According to ML-r²SCAN+D3, amorphous Sb25Se18Te57 (remark: a learned potential made the glass) has a formation energy E$_f$ of 0.0 eV per atom.

At the ML-r²SCAN+D3 level, non-crystalline Al$_{18}$S$_{82}$ (at.%) (remark: a learned potential made the glass) shows a formation energy E$_f$ of -0.3 eV per atom.

At the ML-r²SCAN+D3 level, non-crystalline Si$_4$As$_{17}$Te$_{79}$ (at.%) (remark: a learned potential made the glass) shows a formation energy E$_f$ of 0.1 eV per atom.

According to ML-r²SCAN, non-crystalline (SrO)$_{0.465}$(SiO$_2$)$_{0.372}$(Al$_2$O$_3$)$_{0.163}$ (remark: a learned potential made the glass) has a formation energy E$_f$ of -3.2 eV per atom.

According to ML-r²SCAN, non-crystalline Mg$_{0.44}$Ge$_{0.39}$Ta$_{0.17}$O$_{0.84}$N$_{0.54}$ (remark: a learned potential made the glass) has a formation energy E$_f$ of -1.9 eV per atom.

According to ML-r²SCAN, non-crystalline (SiO$_2$)$_{0.608}$(Al$_2$O$_3$)$_{0.266}$(TiO$_2$)$_{0.127}$ (remark: a learned potential made the glass) has a formation energy E$_f$ of -3.0 eV per atom.

At the ML-r²SCAN+D3 level, amorphous Ge7Sb8Se85 (remark: a learned potential made the glass) shows a formation energy E$_f$ of 0.0 eV per atom.

According to ML-r²SCAN, non-crystalline Y$_{0.49}$Si$_{0.44}$Sr$_{0.07}$O$_{0.9}$N$_{0.53}$ (remark: a learned potential made the glass) has a formation energy E$_f$ of -2.7 eV per atom.